Values estimated by a neural network for materials that may not exist (not calculations):

the (10-17) Ag4Te3 surface [R-3m, no. 166] was studied in ML-r2SCAN+rVV10, where its γ_surf equals 0.39 J m⁻².

the (001) Zn2AlGa2InSb2 surface [Pmm2, no. 25] was studied in ML-r2SCAN, where its γ_surf equals 0.48 J m⁻².

Within ML-r2SCAN, the (21-30) Zr6Ge2Si surface [P-62m, no. 189] is found to have a γ_surf of 2.02 J m⁻².

Within ML-r2SCAN, the (001) surface of La2AlRhO6 [P21/c] is found to have a γ_surf of 1.65 J m⁻².

The (010) surface of Y2ZnB2 [Cmmm] was studied in ML-r2SCAN, where its γ_surf equals 1.15 J m⁻².

the (1-10) Cd3MnSb2As6 surface [P1, no. 1] was studied in ML-r2SCAN+rVV10, where its γ_surf equals 0.61 J m⁻².

the (11-26) Os16Nb7TaTi2 surface [P-6m2, no. 187] was studied in ML-r2SCAN+rVV10, where its γ_surf equals 3.44 J m⁻².

the (331) Al31BN32 surface [P-43m, no. 215] was studied in ML-r2SCAN, where its γ_surf equals 2.70 J m⁻².

Within ML-r2SCAN, the (11-21) Zn2RhSc3 surface [P-3m1, no. 164] is found to have a γ_surf of 1.57 J m⁻².

Within ML-r2SCAN, the (010) AlFe3Mo2 surface [Cm, no. 8] is found to have a γ_surf of 2.56 J m⁻².

the (0001) Sr6N3IAt2 surface [P-3m1, no. 164] was studied in ML-r2SCAN, where its γ_surf equals 0.30 J m⁻².

the (001) Sc3TeO surface [P4/mmm, no. 123] was studied in ML-r2SCAN, where its γ_surf equals 0.57 J m⁻².

the (001) Zn2LaRbSb2O surface [P4/nmm, no. 129] was studied in ML-r2SCAN+rVV10, where its γ_surf equals 0.28 J m⁻².

the (102) ZnNb4Si surface [P4/mcc, no. 124] was studied in ML-r2SCAN, where its γ_surf equals 2.51 J m⁻².

the (310) IrCr7 surface [Im-3m, no. 229] was studied in ML-r2SCAN, where its γ_surf equals 2.58 J m⁻².

the (001) TaBiBr8 surface [Pnma, no. 62] was studied in ML-r2SCAN+rVV10, where its γ_surf equals 0.11 J m⁻².

Within ML-r2SCAN, the (210) Ni5Tb2C3 surface [P4/mbm, no. 127] is found to have a γ_surf of 1.84 J m⁻².

the (10-11) TaMg2BiTe6 surface [R3, no. 146] was studied in ML-r2SCAN, where its γ_surf equals 0.23 J m⁻².

Within ML-r2SCAN, the (110) LiY surface [Pm-3m, no. 221] is found to have a γ_surf of 0.85 J m⁻².

Within ML-r2SCAN, the (001) BiCaN surface [Cmcm, no. 63] is found to have a γ_surf of 0.43 J m⁻².

The (0001) surface of Sr2BZn [P-6m2] was studied in ML-r2SCAN+rVV10, where its γ_surf equals 0.40 J m⁻².

Within ML-r2SCAN, the (010) surface of LaScMnW23N50 [Pmmn] is found to have a γ_surf of 1.38 J m⁻².

Within ML-RPBE, the (10-1) surface of Nd5Np5Ni2S8 [P21/m] is found to have a γ_surf of 0.58 J m⁻².

the (101) MoCa2O4 surface [Pbca, no. 61] was studied in ML-r2SCAN+U, where its γ_surf equals 1.13 J m⁻².

Within ML-r2SCAN, the (101) surface of Y3HfS4 [Pnma] is found to have a γ_surf of 0.89 J m⁻².

the (11-23) Ag2Hf7NaSi6As4 surface [R3m, no. 160] was studied in ML-r2SCAN, where its γ_surf equals 1.15 J m⁻².

Within ML-r2SCAN+rVV10, the (101) C9H16BNS surface [C2/m, no. 12] is found to have a γ_surf of 0.10 J m⁻².

Within ML-r2SCAN, the (0001) surface of LuIr3B2 [P6/mmm] is found to have a γ_surf of 2.39 J m⁻².

the (001) Mn3KAs2 surface [C2/m, no. 12] was studied in ML-r2SCAN, where its γ_surf equals 0.35 J m⁻².

Within ML-r2SCAN+rVV10, the (11-20) surface of Ba2Sr2SiGe2N [R3] is found to have a γ_surf of 0.70 J m⁻².

The (11-20) surface of ZnSb2Cl2 [R-3m] was studied in ML-r2SCAN+rVV10, where its γ_surf equals 0.40 J m⁻².

Within ML-r2SCAN+rVV10, the (010) YB3O6 surface [Pbcn, no. 60] is found to have a γ_surf of 0.64 J m⁻².